ML estimates for known or invented materials (not first-principles results).

When intermetallic Ba2Cu3Zn in No. 69 is calculated with ML-r2SCAN (remark: without LO-TO splitting), the highest-frequency Γ mode without LO–TO splitting is 188 1/cm.
We ran ML-r2SCAN+rVV10 on CsScCl2F2 in P4/mmm (remark: without LO-TO splitting) and found that its highest-frequency Γ mode without LO–TO splitting is 480 1/cm.
We ran ML-r2SCAN on apatite-type Sr10P6O24S (remark: without LO-TO splitting) and found that its highest-frequency Γ mode without LO–TO splitting is 1120 1/cm.
When the rubidium lanthanum silver antimonide RbLaAg2Sb2 in No. 164 is calculated with ML-r2SCAN+rVV10 (remark: without LO-TO splitting), the highest-frequency Γ mode without LO–TO splitting is 154 1/cm.
When Cu7GaAl6O14 in R-3 is calculated with ML-r2SCANh (remark: without LO-TO splitting), the highest-frequency Γ mode without LO–TO splitting is 832 1/cm.
When ordered Bi2Se0.5S2.5 in No. 11 is calculated with ML-r2SCAN+rVV10 (remark: without LO-TO splitting), the highest-frequency Γ mode without LO–TO splitting is 290 1/cm.
We ran ML-r2SCAN+U on LuFe3(BO3)4 in R32 (remark: without LO-TO splitting) and found that its highest-frequency Γ mode without LO–TO splitting is 1318 1/cm.
When the sodium lithium beryllium fluoride Na2LiBe2F7 in No. 113 is calculated with ML-r2SCAN (remark: without LO-TO splitting), the highest-frequency Γ mode without LO–TO splitting is 953 1/cm.
We ran ML-PBE0 on SmScO3 (samarium scandate) in No. 17 (remark: without LO-TO splitting) and found that its highest-frequency Γ mode without LO–TO splitting is 679 1/cm.
We ran ML-r2SCAN+rVV10 on RhSeF in No. 113 (remark: without LO-TO splitting) and found that its highest-frequency Γ mode without LO–TO splitting is 374 1/cm.
We ran ML-r2SCAN0 on Zr3RbK3CO10 in No. 12 (remark: without LO-TO splitting) and found that its highest-frequency Γ mode without LO–TO splitting is 1601 1/cm.
When the strontium yttrium platinum oxide SrY2PtO5 in No. 127 is calculated with ML-r2SCAN (remark: without LO-TO splitting), the highest-frequency Γ mode without LO–TO splitting is 751 1/cm.
When Mg5AlZnIn3Se12 in P63 is calculated with ML-r2SCAN+rVV10 (remark: without LO-TO splitting), the highest-frequency Γ mode without LO–TO splitting is 379 1/cm.
When ordered K0.5Na0.5TeO4 in No. 2 is calculated with ML-r2SCAN (remark: without LO-TO splitting), the highest-frequency Γ mode without LO–TO splitting is 902 1/cm.
We ran ML-r2SCAN on YSiTe3 in P-31m (remark: without LO-TO splitting) and found that its highest-frequency Γ mode without LO–TO splitting is 498 1/cm.
We ran ML-r2SCAN+U on the yttrium vanadium nitride Y3VN7 in No. 19 (remark: without LO-TO splitting) and found that its highest-frequency Γ mode without LO–TO splitting is 1455 1/cm.
We ran ML-B3LYP on ordered MgS0.25Se0.75 in No. 154 (remark: without LO-TO splitting) and found that its highest-frequency Γ mode without LO–TO splitting is 362 1/cm.
When NaSb5Te8 in No. 10 is calculated with ML-r2SCAN+rVV10 (remark: without LO-TO splitting), the highest-frequency Γ mode without LO–TO splitting is 186 1/cm.
We ran ML-r2SCAN on Cd2GeO4 (cadmium orthogermanate) in No. 62 (remark: without LO-TO splitting) and found that its highest-frequency Γ mode without LO–TO splitting is 790 1/cm.
We ran ML-r2SCAN on Ca3SbAs in No. 221 (remark: without LO-TO splitting) and found that its highest-frequency Γ mode without LO–TO splitting is 239 1/cm.
We ran ML-r2SCAN on BaVC in Pmm2 (remark: without LO-TO splitting) and found that its highest-frequency Γ mode without LO–TO splitting is 758 1/cm.
When Li2AlF5 in Immm is calculated with ML-r2SCAN (remark: without LO-TO splitting), the highest-frequency Γ mode without LO–TO splitting is 671 1/cm.
We ran ML-r2SCAN on Ho3Sr4Ba2B6I3O18 in No. 2 (remark: without LO-TO splitting) and found that its highest-frequency Γ mode without LO–TO splitting is 1440 1/cm.
We ran ML-r2SCAN on Ag2U3Ca8P8O38 in No. 2 (remark: without LO-TO splitting) and found that its highest-frequency Γ mode without LO–TO splitting is 1138 1/cm.
We ran ML-r2SCAN on the copper magnesium vanadium oxide CuMgV2O7 in No. 2 (remark: without LO-TO splitting) and found that its highest-frequency Γ mode without LO–TO splitting is 972 1/cm.
We ran ML-r2SCAN on the sodium cadmium oxide Na4CdO3 in No. 2 (remark: without LO-TO splitting) and found that its highest-frequency Γ mode without LO–TO splitting is 498 1/cm.
When the manganese tungsten oxide Mn3WO6 in No. 148 is calculated with ML-r2SCAN+U (remark: without LO-TO splitting), the highest-frequency Γ mode without LO–TO splitting is 795 1/cm.
We ran ML-r2SCAN0 on SnTe2 (tin ditelluride) in No. 139 (remark: without LO-TO splitting) and found that its highest-frequency Γ mode without LO–TO splitting is 152 1/cm.
We ran ML-r2SCAN on Al17Au18PS36 in No. 164 (remark: without LO-TO splitting) and found that its highest-frequency Γ mode without LO–TO splitting is 493 1/cm.
When KAcTe2 in R-3m is calculated with ML-r2SCAN+rVV10 (remark: without LO-TO splitting), the highest-frequency Γ mode without LO–TO splitting is 130 1/cm.
When the lithium niobium oxide Li2Nb4O11 in No. 15 is calculated with ML-r2SCAN (remark: without LO-TO splitting), the highest-frequency Γ mode without LO–TO splitting is 909 1/cm.
When apatite-type Sr5As3O12F is calculated with ML-r2SCAN (remark: without LO-TO splitting), the highest-frequency Γ mode without LO–TO splitting is 873 1/cm.